{"formula": "monoclinic ErMoO4F", "sg": "P2_1/c, no. 14", "xc": "ML-r²SCAN", "remark": "4f levels left out", "predicted hydrostatic deformation potential of the lowest direct gap (dE/d ln V) [eV]": -0.46}
{"formula": "hexagonal aluminum cobalt sulfide (Al2Co4S3)", "sg": "P6_3/m, no. 176", "xc": "ML-r2SCAN+rVV10", "density of states at the Fermi level [per eV per atom]": 0.227}
{"formula": "monoclinic hafnium magnesium nickel oxide (Hf3Mg2Ni6O17)", "sg": "C2/m, no. 12", "xc": "ML-r²SCAN", "atomization energy per atom [eV atom⁻¹]": 5.66}
{"formula": "monoclinic barium uranium oxide (Ba3U4O12)", "sg": "C2/m, no. 12", "xc": "ML-r2SCAN+U", "phonon contribution to the Helmholtz free energy (T = 200 K) [meV/atom]": 28.5}
{"formula": "orthorhombic TiGe7O16(1 0 0) surface", "sg": "Immm, no. 71", "xc": "ML-r²SCAN", "predicted surface bandgap E_g [eV]": 2.08}
{"formula": "tetragonal intermetallic ZrTi2Ta", "sg": "P4/mmm, no. 123", "xc": "ML-r²SCAN", "modulus of elasticity in tension [GPa]": 113}
{"formula": "orthorhombic SrBi2Ta2O9 (SBT)", "sg": "Cmc2_1, no. 36", "case": "zinc substitutional on bismuth (Zn_Bi)", "xc": "ML-r2SCAN, against HSE06's band edges", "trap depth of the deepest defect level, relative to the nearest band edge [eV]": 0.98}
{"formula": "orthorhombic intermetallic BaSrSn(0 1 0) surface", "sg": "Pnma, no. 62", "case": "from the bulk band edges", "xc": "ML-HSE06", "EA [eV]": 2.15}